Machine-learning estimates, not calculations

estimated HSE06 gives Br on N's site next to Nb on Ga's site in hexagonal GaN a binding energy of the +2 complex of 0.59 eV.
estimated HSE06 gives a complex of an Y_Ce substitution and a F interstitial in ceria (CeO2) a charge-neutral pair binding energy of 1.02 eV.